Surrogate-model predictions for possibly hypothetical materials:

We ran ML-r²SCAN on triclinic Ni65V7LuGe3 (No. 2) and found that its spin polarization ratio at the Fermi energy (absolute value) is 57.9 %.
We ran ML-r²SCAN+rVV10 on monoclinic Bi2PdCu2 (No. 12) and found that its spin polarization ratio at the Fermi energy (absolute value) is 3.5 %.
When cubic Co3Re3N (No. 227) is calculated with ML-r²SCAN, the spin polarization ratio at the Fermi energy (absolute value) is 31.7 %.
When Mn6Ga2Al5Sn (P4/nmm) is calculated with ML-r²SCAN, the spin polarization ratio at the Fermi energy (absolute value) is 0.7 %.
We ran ML-r²SCAN+rVV10 on NiBi (P-1) and found that its spin polarization ratio at the Fermi energy (absolute value) is 4.5 %.
We ran ML-r²SCAN on cubic Cu4MnSb (No. 216) and found that its spin polarization ratio at the Fermi energy (absolute value) is 0.7 %.
We ran ML-SCAN on V4Al2N (P-3m1) and found that its spin polarization ratio at the Fermi energy (absolute value) is 0.8 %.
We ran ML-r²SCAN on hexagonal Ir6Ga2Y3Ca4 (No. 187) and found that its spin polarization ratio at the Fermi energy (absolute value) is 3.1 %.
When Ge5Ru14Ga9 (I4/mmm) is calculated with ML-r²SCAN, the spin polarization ratio at the Fermi energy (absolute value) is 7.7 %.
When trigonal Al2GdGe2 (No. 164) is calculated with ML-r²SCAN, the spin polarization ratio at the Fermi energy (absolute value) is 9.4 %.
We ran ML-r²SCAN on monoclinic Ir3LiO8 (No. 14) and found that its spin polarization ratio at the Fermi energy (absolute value) is 0.5 %.
We ran ML-r²SCAN on tetragonal Ga3Cu2Mn (No. 123) and found that its spin polarization ratio at the Fermi energy (absolute value) is 0.4 %.